Estimates from a network trained on simulations for possibly hypothetical materials (not simulated directly):

compound	symmetry	system	functional	result
intermetallic Ag5Mg2	C2/c, monoclinic	-	ML-r2SCAN	imaginary part of the interband dielectric function at 1.25 eV 14.6
Si4AgH8N8F	P-1, triclinic	-	ML-r2SCAN+rVV10 shifted to the HSE06 gap	long-wavelength index of refraction 1.73
ZnCu3Po4	I-42m, tetragonal	neutral Po monovacancy (V_Po), Po-rich conditions	ML-r2SCAN	ΔEf without atomic relaxation 1.75 eV
silver cobalt fluoride Ag4CoF7	P-1, triclinic	-	ML-r2SCAN+U	estimated minimum direct energy gap 0.66 eV
potassium cerium telluride KCeTe2	R-3m, rhombohedral	-	ML-r2SCAN and r2SCAN+rVV10	largest ωLO among the polar modes 168 cm⁻¹
La3Ca12Mg	P4/mmm	-	ML-r2SCAN	absorption cross section per unit volume of a small sphere in water from 700 to 1350 nm 6.05 μm²/μm³
lanthanum manganese iridium phosphide LaMnIrP2	I-4m2, tetragonal	-	ML-r2SCAN	inverse volume compressibility 102 GPa
barium aluminum neptunium oxide Ba2AlNpO6	C2/m, monoclinic	-	ML-r2SCAN	energy of the next same-spin conduction band above the lowest conduction band 0.04 eV
Sr3Zr2Tl2Se9	R-3	-	ML-r2SCAN+rVV10	characteristic Debye temperature Θ 187 K
FeInB2O6	R-3, rhombohedral	-	ML-r2SCAN	r2SCAN-calculated gap in the absence of spin-orbit effects 2.31 eV
gadolinium yttrium gallium oxide GdY3Ga4O12	Pm, monoclinic	-	ML-r2SCAN+U shifted to the HSE06 gap	direct absorption edge (α = 10 μm⁻¹) 6.60 eV
intermetallic La4U2Hg3	I4/mcm, tetragonal	-	ML-r2SCAN	crystal binding energy relative to isolated atoms 3.39 eV per atom
gold vanadium oxide Au2V2O7	P321, trigonal	-	ML-r2SCAN+U+rVV10 shifted to the HSE06 gap	long-wavelength index of refraction 2.58
intermetallic Ta5Mo7	Cmmm, orthorhombic	-	ML-r2SCAN	lowest principal unscreened plasma frequency 6.56 eV
intermetallic Ni2PdZn9	P4/mmm, tetragonal	-	ML-r2SCAN	cohesive energy including spin-orbit coupling 2.44 eV per atom
calcium lead germanide Ca6PbGe2	Immm, orthorhombic	-	ML-r2SCAN	reflectance at a wavelength of 450 nm 47.1 %